ML estimates for possibly hypothetical materials:

At the ML-r²SCAN level, tetragonal Ra2ZnGe2OSe6 (201) [P-42_1m, #113] shows an ionization energy of 5.23 eV.
At the ML-r²SCAN level, the (01-12) surface of La2W3O12 [R-3c] shows an ionization energy of 7.90 eV.
At the ML-r²SCAN+rVV10 level, orthorhombic Mg3SnI8 (010) [Imm2, #44] shows an ionization energy of 6.07 eV.
At the ML-r²SCAN level, monoclinic Sr11PbV24O72 (11-1) [Pm, #6] shows an ionization energy of 7.05 eV.
At the ML-r²SCAN level, monoclinic Li2SrW2O8 (110) [C2/c, #15] shows an ionization energy of 7.33 eV.
According to ML-r²SCAN+rVV10, tetragonal LiLu5Se8 (001) [P-42m, #111] has an ionization energy of 5.40 eV.
At the ML-r²SCAN level, monoclinic Na6AlInSb2P2 (010) [P2, #3] shows an ionization energy of 2.78 eV.
At the ML-r²SCAN level, trigonal Y2IrTa3O12 (20-21) [P-31m, #162] shows an ionization energy of 5.28 eV.
At the ML-r²SCAN+rVV10 level, trigonal Ho2GeI2 (01-11) [P-3m1, #164] (remark: 4f levels left out) shows an ionization energy of 4.43 eV.
According to ML-r²SCAN, triclinic K3SbNb2(BO3)6 (0001) [P-1, #2] has an ionization energy of 5.74 eV.
According to ML-r²SCAN, the (010) surface of SrBaSnO4 [P212121] has an ionization energy of 4.69 eV.
According to ML-r²SCAN, the (101) surface of Cd3Ga2Te6 [C2] has an ionization energy of 5.47 eV.
According to ML-r²SCAN+rVV10, monoclinic Cs7AsTe2 (11-2) [Cm, #8] has an ionization energy of 1.93 eV.
At the ML-r²SCAN+rVV10 level, the (011) surface of ScGeSe3 [P-1] shows an ionization energy of 6.03 eV.
At the ML-r²SCAN+rVV10 level, monoclinic CaGa2O4 (100) [P2_1, #4] shows an ionization energy of 5.98 eV.
According to ML-r²SCAN+rVV10, cubic RbSrAsO3 (100) [P2_13, #198] has an ionization energy of 4.17 eV.